Learned estimates of DFT results for possibly hypothetical materials.

| Formula | Space group | System | Theory | Remark | Result |
|---|---|---|---|---|---|
| non-crystalline (Ta₂O₅)₀.₅₅(Al₂O₃)₀.₁₆₂(ZrO₂)₀.₁₉₈(Y₂O₃)₀.₀₉ | - | - | ML-r²SCAN+rVV10 | a learned potential made the glass | density 6.7 g/cm³ |
| Ag₃Au₄Ge (001) | C2/m, no. 12 | - | ML-r2SCAN meta-GGA | - | work function 4.6 eV |
| non-crystalline La₀.₆₄Hf₀.₃₆O₀.₈₅₈N₀.₅₄₈ | - | - | ML-r²SCAN with HSE06's shift | a learned potential made the glass; this method failed a lab check | estimated E_Tauc 3.2 eV |
| KBaAs | P6̄m2, no. 187 | - | ML-r²SCAN+rVV10 | - | me* 0.26 m0 |
| amorphous Ag8Ge4Se88 | - | - | ML-r2SCAN meta-GGA | a learned potential made the glass | zero-frequency dielectric constant 13 |
| amorphous Y45Ta29Si26 oxide | - | - | ML-r2SCAN meta-GGA | a learned potential made the glass | form. energy -3.3 eV per atom |
| a-Y₀.₅Si₀.₅O₀.₃₉N₀.₉₁ deposited on Si | - | - | ML-r²SCAN with hybrid band edges | a learned potential made the glass; this method failed a lab check | electron tunneling barrier 1.4 eV |
| BaY on amorphous ZrO2 | - | - | ML-r2SCAN meta-GGA | a learned potential made the glass; this method failed a lab check | effective work function 3.5 eV |
| Tl in Mo at 850 K | - | - | ML-r2SCAN meta-GGA | - | grain-boundary segregation free energy ΔG_seg -1.3 eV |
| AcRhAsO (001) | P4/nmm, no. 129 | - | an ML model of the study of adsorption in HSE06+D4 (starting from r²SCAN's structures) | - | adsorption energy of hydrogen from HSE06 with the D4 dispersion correction -0.6 eV |
| Ga6Se7 | R3 | temperature: 300 | ML-r2SCAN meta-GGA | - | r2SCAN-BTE orientationally averaged lattice thermal conductivity at 300 K in the isotopically pure limit 3.2 W/m·K |
| In0.875Al0.125As/AlSb on GaAs0.5P0.5(110) | - | - | ML-HSE06 + SOC | this method failed a lab check | electron barrier from In₀.₈₇₅Al₀.₁₂₅As into AlSb 0.2 eV |
| C₁₄H₁₃BrN₂O₂S | P1̄, no. 2 | - | ML-r²SCAN+rVV10 | - | modulus of rigidity 5 GPa |
| Pm-3m LaPb3(111) on C2/c Nb2O5(100) | - | - | ML-r²SCAN+rVV10 with HSE06 band edges | this method failed a lab check | Schottky barrier to the conduction band 0.2 eV |
| a-Co₄₇Fe₂₅Ta₁₇W₁₁ (at.%) | - | - | ML-r2SCAN meta-GGA | a learned potential made the glass | energy of formation from the elements 0.1 eV per atom |
| Cs₃La₃CaCd₂Se₉ | P1, no. 1 | - | ML-HSE06 hybrid DFT | - | estimated VBM–CBM gap 2.9 eV |